Properties predicted by machine learning (not simulated directly).

Formula & Symmetry & Method & Δn(λ → ∞) \\
\hline
orthorhombic LiBaFeO3 & Cmce, #64 & ML-r2SCAN+U shifted to the HSE06 gap & 0.05 \\
monoclinic NiCu4F10 & C2/m, #12 & ML-r2SCAN shifted to the HSE06 gap & 0.09 \\
monoclinic ScAu3O6 & C2/m, #12 & ML-r2SCAN+rVV10 shifted to the HSE06 gap & 0.5 \\
rhombohedral SrCa3OsO6 & R-3c, #167 & ML-r2SCAN shifted to the HSE06 gap & 0.13 \\
triclinic C16H14Ta2O3 & P-1, #2 & ML-r2SCAN+rVV10 shifted to the HSE06 gap & 0.16 \\
orthorhombic FeW2O5 & Pbcn, #60 & ML-r2SCAN+U shifted to the HSE06 gap & 0.23 \\
rhombohedral Li4Co3CrO8 & R-3m, #166 & ML-r2SCAN+U shifted to the HSE06 gap & 0.19 \\
rhombohedral BaSn3Cl8 & R-3m, #166 & ML-r2SCAN+rVV10 shifted to the HSE06 gap & 0.08 \\
monoclinic Sr2Nb2O7 & C2/m, #12 & ML-r2SCAN shifted to the HSE06 gap & 0.05 \\
triclinic Cd3Al4V6O24 & P-1, #2 & ML-r2SCAN+U shifted to the HSE06 gap & 0.07 \\
NaLiCd2Al2F12 & P312 & ML-r2SCAN+rVV10 shifted to the HSE06 gap & 0.007 \\
monoclinic Tl2Mg3Se4 & C2/c, #15 & ML-r2SCAN+rVV10 shifted to the HSE06 gap & 0.08 \\
triclinic Y5Ti2O12 & P1, #1 & ML-r2SCAN+U shifted to the HSE06 gap & 0.3 \\
trigonal Ca5In2Te2S6 & P-3m1, #164 & ML-r2SCAN shifted to the HSE06 gap + spin-orbit coupling & 0.07 \\
monoclinic SiGe2O6 & C2/m, #12 & ML-r2SCAN shifted to the HSE06 gap & 0.05 \\
monoclinic PbDy2Te4 & P2/m, #10 & ML-r2SCAN shifted to the HSE06 gap & 0.16 \\
rhombohedral ZnBeSe2 & R3m, #160 & ML-r2SCAN+rVV10 shifted to the HSE06 gap & 0.04 \\
tetragonal NaInO2 & I4/mcm, #140 & ML-r2SCAN shifted to the HSE06 gap + spin-orbit coupling & 0.06 \\
monoclinic Be5CrS6 & C2/m, #12 & ML-r2SCAN shifted to the HSE06 gap & 0.06 \\
BaSi2As2 & P42mc & ML-r2SCAN+rVV10 shifted to the HSE06 gap & 0.19 \\
trigonal BaCeI6 & P-31c, #163 & ML-r2SCAN+rVV10 shifted to the HSE06 gap & 0.021 \\
triclinic BiZnIO6 & P-1, #2 & ML-r2SCAN shifted to the HSE06 gap + spin-orbit coupling & 0.06 \\
monoclinic Rb2Ca2US6 & C2/m, #12 & ML-r2SCAN+rVV10 shifted to the HSE06 gap & 0.12 \\
rhombohedral Ga9Sb7Se9 & R3, #146 & ML-r2SCAN shifted to the HSE06 gap & 0.07 \\
CsHS2O6F2 & C2/c & ML-r2SCAN shifted to the HSE06 gap & 0.04 \\
triclinic Ca3CoZr2Si3O14F & P-1, #2 & ML-r2SCAN shifted to the HSE06 gap & 0.09 \\
monoclinic CsKNi(CN)4 & C2/c, #15 & ML-r2SCAN shifted to the HSE06 gap & 0.05 \\
tetragonal CsKSiSe3 & P4/mbm, #127 & ML-r2SCAN+rVV10 shifted to the HSE06 gap & 0.12 \\
orthorhombic KCaNiF5 & Imma, #74 & ML-r2SCAN shifted to the HSE06 gap & 0.013 \\
rhombohedral RbLaPtO3 & R-3m, #166 & ML-r2SCAN shifted to the HSE06 gap & 0.24 \\
monoclinic CsNpTe2F & P2_1/m, #11 & ML-r2SCAN+rVV10 shifted to the HSE06 gap & 0.6 \\
monoclinic C12H7SnClO3S3 & P2_1, #4 & ML-r2SCAN+rVV10 shifted to the HSE06 gap & 0.3 \\